Output of a DFT surrogate for known or invented materials (not simulated directly)

ML-GW (G0W0 from HSE06) run on orthorhombic Ag2RuO4 (Pnma, #62) finished: predicted band-gap energy = 1.81 eV